Neural-network predictions:

We ran ML-r2SCAN on an isolated Si impurity in tetragonal Sn (tin) (#141) and found that its dissolution energy from the elemental solute is 0.9 eV.
When an isolated Na impurity in omega-hafnium is calculated with ML-r2SCAN, the dissolution energy from the elemental solute is 1.6 eV.
We ran ML-r2SCAN on an isolated Nb impurity in hexagonal Re (rhenium) (#194) and found that its dissolution energy from the elemental solute is -0.2 eV.